ML estimates for possibly hypothetical materials (not first-principles results):

When LiHgAsO4 (space group I-4) is calculated with ML-r2SCAN and HSE06, the strongest infrared line is 761 cm-1. We ran ML-r2SCAN+U+rVV10 and r2SCAN+U on CdO2 (space group P63mc) and found that its strongest infrared line is 266 cm-1. We ran ML-DFT-r2SCAN on NpScAlO6 (space group P-1) and found that its strongest infrared line is 467 cm-1. When Ba4Cd3Br14 (space group P-62m) is calculated with ML-DFT-r2SCAN, the strongest infrared line is 108 cm-1. When LaSbSeS2 (space group Pna21) is calculated with ML-DFT-r2SCAN, the strongest infrared line is 144 cm-1. We ran ML-DFT-r2SCAN on Cu2ZnGeTe3S (space group Cm) and found that its strongest infrared line is 288 cm-1. When Ag2HgS2 (space group P21/c) is calculated with ML-DFT-r2SCAN, the strongest infrared line is 261 cm-1. When SrOs(PO4)2 (space group C2/c) is calculated with ML-r2SCAN and HSE06, the strongest infrared line is 972 cm-1. We ran ML-r2SCAN+U and HSE06 on ZnCaSi2O6 (space group C2/c) and found that its strongest infrared line is 887 cm-1. We ran ML-r2SCAN+U and HSE06 on BaSrCaO6 (space group P312) and found that its strongest infrared line is 258 cm-1. When TlAuF (space group I4/mmm) is calculated with ML-DFT-r2SCAN, the strongest infrared line is 179 cm-1. We ran ML-DFT-r2SCAN on NaGaTe2 (space group Pna21) and found that its strongest infrared line is 189 cm-1. We ran ML-DFT-r2SCAN on Ca5GeP2 (space group Pnma) and found that its strongest infrared line is 217 cm-1. We ran ML-r2SCAN and HSE06 on Sr5Np5As10S16O24 (space group Cm) and found that its strongest infrared line is 613 cm-1. When K3Rb3Na2Tl2F14 (space group P21) is calculated with ML-DFT-r2SCAN, the strongest infrared line is 357 cm-1. When YScCd3I6O22 (space group P21) is calculated with ML-r2SCAN+rVV10 and r2SCAN, the strongest infrared line is 680 cm-1. We ran ML-DFT-r2SCAN on Na6UO6 (space group R-3m) and found that its strongest infrared line is 457 cm-1. When Ge9SnO20 (space group C2/m) is calculated with ML-DFT-r2SCAN, the strongest infrared line is 494 cm-1. When Rb3Cr4F17 (space group I-4m2) is calculated with ML-r2SCAN+U and HSE06, the strongest infrared line is 579 cm-1. When In3AlSb2As2 (space group C2) is calculated with ML-r2SCAN+rVV10 and r2SCAN, the strongest infrared line is 312 cm-1. We ran ML-r2SCAN and HSE06 on La3Ga2AlO9 (space group P-1) and found that its strongest infrared line is 302 cm-1. When Ni2InGeO6 (space group P-1) is calculated with ML-r2SCAN+rVV10 and r2SCAN, the strongest infrared line is 532 cm-1. When Cs3K2CuPdF9 (space group P3m1) is calculated with ML-DFT-r2SCAN, the strongest infrared line is 446 cm-1. When MgGa2TeS6 (space group C2/c) is calculated with ML-DFT-r2SCAN, the strongest infrared line is 269 cm-1. When K3Nd2TiSi6IrO21 (space group P-1) is calculated with ML-r2SCAN and HSE06, the strongest infrared line is 909 cm-1. We ran ML-r2SCAN+U and HSE06 on LuMnF7 (space group P21/m) and found that its strongest infrared line is 579 cm-1. We ran ML-DFT-r2SCAN on Ba3CaO4 (space group Cmmm) and found that its strongest infrared line is 118 cm-1. We ran ML-DFT-r2SCAN on LaPtTaO6 (space group P3m1) and found that its strongest infrared line is 483 cm-1. When AcPS4 (space group C2/m) is calculated with ML-r2SCAN+rVV10 and PBEsol+U, the strongest infrared line is 536 cm-1. We ran ML-DFT-r2SCAN on Cs3K(SeO3)2 (space group P-3m1) and found that its strongest infrared line is 736 cm-1. When TlVAs2S7 (space group C2) is calculated with ML-r2SCAN and HSE06, the strongest infrared line is 344 cm-1. When SrAl2(AsO4)2F2 (space group Cc) is calculated with ML-DFT-r2SCAN, the strongest infrared line is 816 cm-1.